Task: estimate the ML-r2SCAN result for a crystalline MoAl/Al2O3 gate stack, with 4.5 O/nm² at the interface (remark: a learned potential made the glass).
Answer: W_sep (unrelaxed) 2.13 J m-2